FeCoTi [Cmcm, orthorhombic] | ML-r2SCAN | quasi-static Q_LSPR (−ε1/ε2) at 633 nm: 0.01
Ru2RhO6 [P2_1/c, monoclinic] | ML-r2SCAN | N(EF): 0.347 per eV per atom